Estimates, from a fitted model

ML-estimated high-frequency dielectric constant:
I2O7, 3.90
NdSe2 (neodymium diselenide) (Fm-3m), 12.3
Fe4S3O, 8.8
CaMg3GeAs4 (I41/a), 9.4
Ce2Br6O19, 3.60
V4Si3O16, 3.90
Ag2B2Se7 (C2/c), 7.0
YInP2, 9.8